Estimated by a model fitted to DFT

With surrogate HSE06, we obtain for the Feᵢ–Liᵢ pair in zinc-blende Si₀.₅Ge₀.₅ (space group F4̄3m) (an ordered alloy) a pairing energy for neutral defects (positive = bound) of 0.19 eV.